Estimates, from a fitted model

# ML-estimated point of fusion [K]; ML-estimated linear thermal expansion coefficient [ppm/°C]; ML-estimated energy of formation [eV/at.]
Nd$_6$Ca$_{13}$N$_{12}$H$_8$: 1481, 12.0, -1.1
Sr$_2$PI: 1683, 21.5, -1.6
cubic YbSr (Im$\bar{3}$m): 1057, 24.6, -0.06
TlPd: 1078, 18.3, -0.29
P$_2$Ni$_3$: 1380, 12.8, -0.53
Ru$_6$V$_2$ZrLu$_3$: 1874, 8.6, -0.48
Co$_2$O$_3$: 1777, 8.1, -1.3
orthorhombic GaBeCs$_2$F$_7$ (Imma): 901, 23.9, -3.2
AlYb: 1253, 18.7, -0.41
PdIn$_2$I$_8$O$_{30}$: 708, 21.1, -0.43
GaGe: 505, 13.3, -0.01
Ag2ZnGeS4 (Pna21): 1178, 6.8, -0.50
Cr$_3$Sc$_2$O$_{12}$: 1234, 10.0, -2.3
GaInMgTe$_4$: 1061, 9.1, -0.59
Co2S3: 1317, 11.3, -0.53
WMo$_2$Tl$_{16}$O$_{15}$: 809, 22.3, -1.1
Ag0.06Ti0.94: 1545, 9.5, 0.01
LaRb$_3$H$_6$: 886, 22.4, -0.39
Re2Ti: 2805, 6.2, -0.32
Rh$_3$Sn$_7$: 1330, 12.8, -0.42
Ti$_2$Ba$_7$GeO$_{13}$: 1793, 12.3, -3.1
In$_3$S$_2$As$_2$: 1135, 9.2, -0.48
Pb$_{0.71}$Cd$_{0.29}$F$_2$: 1020, 22.6, -2.3
Sb$_2$Rh$_3$Se$_2$: 1290, 11.9, -0.49